A fitted model's guesses for known or invented materials (not first-principles results)

compound & functional & remark & work of interfacial separation [J/m^2] \\
\hline
Pd(110)/SrN$_2$O$_6$(111) & ML-r²SCAN+rVV10 & this method failed a lab check & 0.62 \\
Sc$_2$Si$_2$O$_7$(010)/RbErO$_2$(0001) & ML-r²SCAN+rVV10 & this method failed a lab check & 0.88 \\
P63/mmc Co(0001) on Pm-3m Ti3InN(111) & ML-r²SCAN+rVV10 & this method failed a lab check & 4.61 \\
PdTe$_2$(0001)/CaPtO$_3$(110) & ML-r²SCAN+rVV10 & this method failed a lab check & 1.33 \\
BaSe$_3$(001)/CuGaS$_2$(110) & ML-r²SCAN+rVV10 & this method failed a lab check & 0.45 \\
P-62m SrAs(10-10) on P-4m2 Si3Ge(112) [diamond structure (110)] & ML-r²SCAN+rVV10 & this method failed a lab check & 1.70 \\
Pt(100)/DyCl$_3$(001), lattice match 2 & ML-r²SCAN+rVV10 & this method failed a lab check & 0.61 \\
Mo(100)/ScNbO$_4$(11-1) & ML-r²SCAN+rVV10 & this method failed a lab check & 2.15 \\
BaNbO$_3$(100)/Bi$_2$TeO$_5$(100) & ML-r²SCAN+rVV10 & this method failed a lab check & 1.58 \\
Li$_3$Sb(100)/BaF$_2$(110), lattice match 3 & ML-r²SCAN+rVV10 & this method failed a lab check & 0.85 \\
ScSe(100)/cubic C(100) & ML-r²SCAN+rVV10 & this method failed a lab check & 3.03 \\
CoAl(110)/LiF(100) & ML-r²SCAN+rVV10 & this method failed a lab check & 0.30 \\
P21/c La2SiO5(100) on P4/mmm TiAlN2(110) [rock salt (100)], fit 4 & ML-r²SCAN+rVV10 & this method failed a lab check & 1.22 \\
VP(10-10)/SrBi$_2$Ta$_2$O$_9$(100) & ML-r²SCAN+rVV10 & this method failed a lab check & 1.59 \\
La$_{10}$Si$_8$O$_3$(10-10)/InSe(0001) [P6$_3$/mmc] & ML-r²SCAN+rVV10 & this method failed a lab check & 1.10 \\
ZrB$_{12}$(100)/Ti$_3$O(0001) & ML-r²SCAN+rVV10 & this method failed a lab check & 5.68 \\